Estimates from a network trained on simulations for known or invented materials

[ML-r²SCAN+rVV10] Cs2Sn3Cu2Sb2S10 (P321, #150): energy of the next conduction band above the lowest one = 0.30 eV
[ML-r²SCAN+rVV10 with HSE06 band edges] Ag2CdSiTeSe3 (Cm, #8), Sr_Ag defect, in the growth that favours it most (remark: further charges may be stable): formation energy E_f of the defect with charge 0 for a Fermi level at the top of the valence band = 2.00 eV